{"compound": "CrIn₂PdCl₄F₂", "space_group": "P2₁/m", "method": "ML-r2SCAN+U and HSE06", "total (electronic + ionic) dielectric constant": 15}
{"compound": "Zn₅Te₄Se", "space_group": "I4/mcm", "method": "ML-r2SCANh", "total (electronic + ionic) dielectric constant": 11}
{"compound": "CaAl2S4", "space_group": "P21/m", "method": "ML-r2SCAN", "total (electronic + ionic) dielectric constant": 11}
{"compound": "Mg₅Zn₇S₁₂", "space_group": "I4̄", "method": "ML-r2SCANh", "total (electronic + ionic) dielectric constant": 7}
{"compound": "Ge₉Pd₃N₁₆", "space_group": "C2", "method": "ML-r2SCAN", "total (electronic + ionic) dielectric constant": 13}
{"compound": "Dy₂Mo₂WO₁₂", "space_group": "Pc", "method": "ML-r2SCAN", "total (electronic + ionic) dielectric constant": 8}
{"compound": "ZnAl₄S₇", "space_group": "Pmn2₁", "method": "ML-r2SCAN and r2SCAN+rVV10", "total (electronic + ionic) dielectric constant": 7}
{"compound": "C₈H₄O₄Co", "space_group": "C2", "method": "ML-r2SCAN and r2SCAN+rVV10", "total (electronic + ionic) dielectric constant": 4.1}
{"compound": "Zr₃BN₅", "space_group": "P3", "method": "ML-r2SCAN", "total (electronic + ionic) dielectric constant": 30}
{"compound": "ZnMgSeS", "space_group": "R3m", "method": "ML-HSEsol", "total (electronic + ionic) dielectric constant": 8}
{"compound": "CeThO₄", "space_group": "Pmmn", "method": "ML-r2SCANh", "total (electronic + ionic) dielectric constant": 28}
{"compound": "Ba₅V₃O₁₃", "space_group": "P6₃/m", "method": "ML-r2SCAN and HSE06", "total (electronic + ionic) dielectric constant": 12}
{"compound": "Ba2Cu2Se2S", "space_group": "C2/m", "method": "ML-r2SCAN", "total (electronic + ionic) dielectric constant": 15}
{"compound": "RaAg₂GeO₄", "space_group": "P1", "method": "ML-r2SCAN", "total (electronic + ionic) dielectric constant": 12}
{"compound": "C₁₀H₈Br₂CdN₂", "space_group": "Pban", "method": "ML-r2SCAN and r2SCAN+rVV10", "total (electronic + ionic) dielectric constant": 4.9}
{"compound": "InV₂O₆", "space_group": "Cm", "method": "ML-r2SCAN+U and HSE06", "total (electronic + ionic) dielectric constant": 28}
{"compound": "MgTiO₃", "space_group": "C2", "method": "ML-HSE06", "total (electronic + ionic) dielectric constant": 17}
{"compound": "BF₃", "space_group": "Cmcm", "method": "ML-r2SCAN", "total (electronic + ionic) dielectric constant": 3.6}
{"compound": "HfGeSeS₅", "space_group": "Pm", "method": "ML-r2SCAN and r2SCAN+rVV10", "total (electronic + ionic) dielectric constant": 10}
{"compound": "NaAlCr₄Te₈", "space_group": "Pbam", "method": "ML-r2SCAN and r2SCAN+rVV10", "total (electronic + ionic) dielectric constant": 15}
{"compound": "BaSnTi₂Se₂S₄", "space_group": "Pmn2₁", "method": "ML-HSEsol", "total (electronic + ionic) dielectric constant": 58}
{"compound": "SrZnAsO", "space_group": "P3̄m1", "method": "ML-r2SCAN+U and HSE06", "total (electronic + ionic) dielectric constant": 11}
{"compound": "DyH₂I", "space_group": "R3̄m", "method": "ML-r2SCAN", "total (electronic + ionic) dielectric constant": 11}
{"compound": "ZnCl2", "space_group": "I-43m", "method": "ML-PBE0", "total (electronic + ionic) dielectric constant": 4.8}
{"compound": "K₂NiCl₆", "space_group": "Fm3̄m", "method": "ML-r2SCAN+rVV10 and HSE06", "total (electronic + ionic) dielectric constant": 7}
{"compound": "Ge2Si2O7", "space_group": "C2", "method": "ML-r2SCAN", "total (electronic + ionic) dielectric constant": 6.0}
{"compound": "Sr₃Si₂GePb₃O₁₅", "space_group": "Cm", "method": "ML-r2SCAN", "total (electronic + ionic) dielectric constant": 16}
{"compound": "SnH₂", "space_group": "P2₁2₁2₁", "method": "ML-r2SCAN and r2SCAN+rVV10", "total (electronic + ionic) dielectric constant": 12}
{"compound": "K₂CdTiSe₄", "space_group": "P1̄", "method": "ML-r2SCAN and r2SCAN+rVV10", "total (electronic + ionic) dielectric constant": 9}
{"compound": "LiMnF₄·H₂O", "space_group": "Pnma", "method": "ML-r2SCAN+U and HSE06", "total (electronic + ionic) dielectric constant": 6.5}
{"compound": "RbAlGeO₄", "space_group": "P31c", "method": "ML-PBE0", "total (electronic + ionic) dielectric constant": 7}
{"compound": "Lu₂MgSnHg₂S₈", "space_group": "Pm", "method": "ML-r2SCAN and r2SCAN+rVV10", "total (electronic + ionic) dielectric constant": 15}